Machine-learning estimates, not calculations

## Pm3̄m HfIr₃(100)/Pm3̄m TbMg(110) interface
estimated r²SCAN+rVV10 results
work of separation: 4.26 J m⁻²

## Pnma Ca₂Sn(001)/P4₂/nmc ZrO₂(001) interface
estimated r²SCAN+rVV10 results
work of separation: 1.18 J m⁻²

## I4/mmm WSi₂(101)/P6/mmm LaZn₅(0001) interface
estimated r²SCAN+rVV10 results
work of separation: 2.62 J m⁻²

## Fm-3m DyH2(111) on P42/ncm AuI(001)
estimated r²SCAN+rVV10 results
remark: this method failed a lab check: work of separation
work of separation: 0.53 J m⁻²